Estimated by a model fitted to DFT

Formula	Theory	Remark	Result
Co(0001) on top of scheelite-type SrMoO4(001)	ML-predicted r²SCAN+rVV10	this method failed a lab check: a work of adhesion's change between two substrates	interfacial cleavage energy 1 J/m^2
Cmcm Sr3Sn2O7(100) on Cmcm Sr2Ta2O7(010)	ML-predicted r²SCAN+rVV10	-	work of separation (WoS) 0.8 J/m^2
Pm-3m YMg(110) on P63/mmc MoS2(0001)	ML-predicted r²SCAN+rVV10	this method failed a lab check: work of separation	work of separation (WoS) 1.4 J/m^2
cubic LaCd(100) on cubic NaBr(100)	ML-predicted r²SCAN+rVV10	this method failed a lab check: work of separation	work of separation (WoS) 0.4 J/m^2